Neither calculated nor measured, every value below is a machine-learned model's estimate of what the named method would find. Some random noise has been added.

The table lists the ML-r2SCAN bulk-to-interface transfer energy (dopant energy at the best interface site minus that in the semiconductor) for an interface between PtGa2 (fluorite type) and Si(111) containing one H atom in an interstitial position (remark: an idealized interface) as -0.9 eV.
Question: For the Er3Si5/Ge(001) heterointerface hosting an interstitial W atom (remark: an idealized interface), what is the solute segregation energy (energy with the dopant at its preferred interface site less that with it in the semiconductor) in ML-r2SCAN? Answer: -2.3 eV.
What does ML-r2SCAN give for the interface segregation energy (referenced to the dopant inside the semiconductor, negative if the best interface site attracts it) of Ta3Sn on Si(110) with Al occupying one Si site at the interface (remark: an idealized interface)? about -2.0 eV.
The ML-r2SCAN data give the segregation energy (minimum dopant energy over interface sites minus its energy within the semiconductor) for Se substituting for Ge at the interface between Ni2Ge (Co2Si type) and Ge(110) (remark: an idealized interface) as -1.64 eV.
Using ML-r2SCAN, we find that the interfacial segregation energy for an interface between Hf and Ge(001) containing one In atom in place of a host Ge atom (remark: an idealized interface) is about -1.2 eV.
